Machine-learning estimates, not calculations

Crystal	Functional	Remark	Work of separation [J/m²]
Tl(0001)/rutile-structured IrO2(100) interface	ML-estimated r²SCAN+rVV10	this method has passed no lab check, and failed one on pairs that react	1.61
P4_132 Mo3Al2C(110)/Im-3m Ta(110)	ML-estimated r²SCAN+rVV10	-	4.42
P6_3/mmc Ti3AlC2(0001)/Fm-3m MgS(100)	ML-estimated r²SCAN+rVV10	this method failed a lab check: work of separation	1.96
P6_3/mmc Hf(10-11)/P6/mmm YCo5(10-10)	ML-estimated r²SCAN+rVV10	-	5.01
P6_3/mmc VP(10-10)/P4_132 Mo3Al2C(100)	ML-estimated r²SCAN+rVV10	-	3.41
Fd-3m NdPt2(100)/Fm-3m Cu(110)	ML-estimated r²SCAN+rVV10	-	3.05
Fm-3m YSb(100)/Im-3m Nb(110)	ML-estimated r²SCAN+rVV10	-	2.21
R-3c Ni3C(01-12)/Pmmn Cu3Al(100)	ML-estimated r²SCAN+rVV10	-	4.02